A fitted model's guesses for known or invented materials (not first-principles results).

| Crystal | Symmetry | Theory | Reciprocal dispersive power |
|---|---|---|---|
| NaBaH3 | Pm-3m | ML-r²SCAN shifted to the HSE06 gap | 16 |
| hexagonal WTiZnBa₃O₉ | P6₃mc | ML-r²SCAN shifted to the HSE06 gap | 29 |